| crystal | theory | remark | work of separation (WoS) [J m-2] |
|---|---|---|---|
| α-CaF<sub>2</sub> (111) deposited on orthorhombic ScAlO<sub>3</sub> (100) | ML-r2SCAN+rVV10 | this method failed a lab check | 1.28 |